Surrogate-model predictions

α-Pt$_2$Si(112)/tetragonal copper gallium diselenide (101) junction; estimated r2SCAN+rVV10 (remark: this method failed a lab check: work of separation); separation work 1.32 J m⁻²
β′-TaRu(101)/orthorhombic Na$_2$PtO$_2$(010) junction; estimated r2SCAN+rVV10 (remark: this method failed a lab check: work of separation); separation work 3.45 J m⁻²
strontium orthotitanate (001) (K2NiF4 structure)–aluminum(111) interface; estimated r2SCAN+rVV10 (remark: this method failed a lab check: a work of adhesion's change between two substrates); ideal work of separation (W$_{sep}$) 1.07 J m⁻²
rutile ruthenium dioxide (100)/orthorhombic BaSiN$_2$(010) junction; estimated r2SCAN+rVV10 (remark: this method failed a lab check: work of separation); separation work 1.13 J m⁻²
I4/mmm TiAl3(001) on Pbcn W2C(010); estimated r2SCAN+rVV10; separation work 4.5 J m⁻²
tetragonal manganese(II) fluoride (100)/rock-salt holmium nitride (100) junction; estimated r2SCAN+rVV10; separation work 0.82 J m⁻²
cubic ZrMo$_2$(110)/silicon carbide (110) [F$\bar{4}$3m] junction; estimated r2SCAN+rVV10 (remark: this method failed a lab check: work of separation); separation work 4.43 J m⁻²
C15 YPt$_2$(111)/hexagonal SrIn$_2$P$_2$(0001) junction; estimated r2SCAN+rVV10 (remark: this method failed a lab check: work of separation); separation work 2.51 J m⁻²
zinc fluoride (110) (rutile structure)–nickel(111) interface; estimated r2SCAN+rVV10 (remark: this method failed a lab check: a work of adhesion's change between two substrates); ideal work of separation (W$_{sep}$) 0.83 J m⁻²
rhombohedral NaInS$_2$(10$\bar{1}$4)/orthorhombic silver copper sulfide (010) junction; estimated r2SCAN+rVV10; separation work 0.57 J m⁻²
cubic thorium mononitride (100)/β-Ta$_2$N(10$\bar{1}$0) junction; estimated r2SCAN+rVV10; separation work 4.3 J m⁻²
tetragonal niobium arsenide (001)/spinel magnesium scandium sulfide (100) junction; estimated r2SCAN+rVV10 (remark: this method failed a lab check: work of separation); separation work 1.99 J m⁻²
antifluorite dirhodium phosphide (111)/orthorhombic nickel monosilicide (011) junction; estimated r2SCAN+rVV10; separation work 2.91 J m⁻²
tantalum nitride (10$\bar{1}$0) [P$\bar{6}$2m]/trigonal discandium carbide (0001) junction; estimated r2SCAN+rVV10; separation work 4 J m⁻²
pyrite-type palladium diarsenide (110)/cubic YbHg(110) junction; estimated r2SCAN+rVV10; separation work 2.29 J m⁻²
titanium carbide (110) (rock salt structure)–strontium(111) interface; estimated r2SCAN+rVV10 (remark: this method has passed no lab check, and failed one on pairs that react); ideal work of separation (W$_{sep}$) 2.41 J m⁻²
P6/mmm ZrB2(10-11) on I41/amd Mo2N(001); estimated r2SCAN+rVV10; separation work 3.66 J m⁻²
B-terminated molybdenum diboride (0001) (rhombohedral molybdenum diboride structure)–aluminum(111) interface; estimated r2SCAN+rVV10 (remark: this method has passed no lab check, and failed one on pairs that react); ideal work of separation (W$_{sep}$) 2.48 J m⁻²
tantalum nitride (001) (rock salt structure)–platinum(111) interface; estimated r2SCAN+rVV10 (remark: this method has passed no lab check, and failed one on pairs that react); ideal work of separation (W$_{sep}$) 4.34 J m⁻²
body-centered tetragonal indium(110)/bcc niobium(110) junction; estimated r2SCAN+rVV10; separation work 2.63 J m⁻²
cubic Nb$_3$Pt(100)/trigonal BaMg$_2$P$_2$(0001) junction; estimated r2SCAN+rVV10 (remark: this method failed a lab check: work of separation); separation work 2.31 J m⁻²
MoSi-terminated trimolybdenum silicide (001) (A15 structure)–rhodium(001) interface; estimated r2SCAN+rVV10 (remark: this method has passed no lab check, and failed one on pairs that react); ideal work of separation (W$_{sep}$) 5.08 J m⁻²
cubic Cu$_3$Au(100)/pyrochlore bismuth ruthenate (100) junction; estimated r2SCAN+rVV10; separation work 1.73 J m⁻²
trigonal SrMg$_2$Bi$_2$(10$\bar{1}$1)/tetragonal tellurium dioxide (101) junction; estimated r2SCAN+rVV10; separation work 0.88 J m⁻²